Approximate values from a learned model for materials that may not exist (not simulated directly):

Formula	Symmetry	Method	L* (CIELAB colour)
CaScRhZn	P-31m, trigonal	ML-r2SCAN	75.5
NbNi4Pd	F-43m, cubic	ML-r2SCAN	82.5
Th3Si4	Immm, orthorhombic	ML-r2SCAN	77.5
MoRh2Cu	P21/m, monoclinic	ML-r2SCAN	84.3
AlPt5	Cmmm, orthorhombic	ML-r2SCAN	84.7
Ba2SrPd6	P6/mmm	ML-r2SCAN	73.3
NiZnGe	F-43m	ML-r2SCAN	74.8
CaMnSi2Ir2Pd9	C2	ML-r2SCAN	80.3
Sr10Zn3La3	P-62m, hexagonal	ML-r2SCAN	82.3
Ag12CuZn3	P4/mmm, tetragonal	ML-r2SCAN	95.7
Ca2Au3In6	P-62m, hexagonal	ML-r2SCAN	82.5
Y6Sn2BiF3	C2/m	ML-r2SCAN+rVV10	69.1
Sr2CdTaO6	Pc, monoclinic	ML-r2SCAN	33.1
Hf2Ti2La	I4/mmm, tetragonal	ML-r2SCAN	80.5
Ca2Ti5Ge3Pd6Ru	F-43m	ML-r2SCAN	77.4
Si15Zr	P-6m2, hexagonal	ML-r2SCAN	73.8
Ca3NiPt2	P42mc, tetragonal	ML-r2SCAN	81.1
Hf7Zr4MnIn7Ni14	P63/mmc	ML-r2SCAN	77.0
Mo2Ni8Pd	P4/nmm, tetragonal	ML-r2SCAN	86.1
YRhFe2	Cmcm, orthorhombic	ML-r2SCAN	79.4
Hf3Si3Al	Cmcm, orthorhombic	ML-r2SCAN	77.1
Ca3Ga5	Cmcm, orthorhombic	ML-r2SCAN	80.4
Au2ZnGa3	Pnma, orthorhombic	ML-r2SCAN	85.6
YTaCuSi2	P4/nmm, tetragonal	ML-r2SCAN	75.3